Compound, Symmetry, Functional, Remark, Result
LaPb3 (111)/germanium (111) interface, -, ML-r2SCAN+rVV10 with HSE06 band edges, this method failed a lab check, n-SBH 0.60 eV
Y6ZnTe5, "C2/m, No. 12", ML-r2SCAN+rVV10, -, predicted band gap 0.00 eV